Estimates from a network trained on simulations for materials that may not exist.

Cu5Mo4C2 (Cmmm), (131) surface / ML-r²SCAN / surface energy: 2.15 J/m2